Estimates for ideal, clean interfaces

When Os(0001)/La2SiO5(−101) is calculated with estimated r2SCAN+rVV10 (remark: this method failed a lab check: a work of adhesion's change between two substrates), the reversible work per unit area to separate the interface into two free surfaces is 1.3 J m⁻².
When the tetragonal CuAl2(110)/cubic ScAl3(100) interface is calculated with estimated r2SCAN+rVV10, the work per unit area to separate the interface into two free surfaces is 2.3 J m⁻².
When the hexagonal InN(11-20)/tetragonal Ga2AsP(100) [zincblende (110)] interface is calculated with estimated r2SCAN+rVV10, the work per unit area to separate the interface into two free surfaces is 1.4 J m⁻².
When the hexagonal TaB2(0001)/rhombohedral NaInS2(10-14) interface is calculated with estimated r2SCAN+rVV10 (remark: this method failed a lab check: work of separation), the work per unit area to separate the interface into two free surfaces is 2.3 J m⁻².
We ran estimated r2SCAN+rVV10 on P63/mmc Hf2S(0001) on F-43m ZnTe(111)B (remark: this method failed a lab check: work of separation) and found that its work per unit area to separate the interface into two free surfaces is 2.3 J m⁻².
When the CuAu-I-type MnPt(110)/hexagonal NbSi2(0001) interface is calculated with estimated r2SCAN+rVV10, the work per unit area to separate the interface into two free surfaces is 3.7 J m⁻².
We ran estimated r2SCAN+rVV10 on the hexagonal Cr2AlC(0001)/CrSi2-type NbGe2(10-10) interface and found that its work per unit area to separate the interface into two free surfaces is 3.9 J m⁻².
We ran estimated r2SCAN+rVV10 on Fm-3m Ac(110) on I-42d ZnSnP2(110) (remark: this method failed a lab check: work of separation) and found that its work per unit area to separate the interface into two free surfaces is 2.3 J m⁻².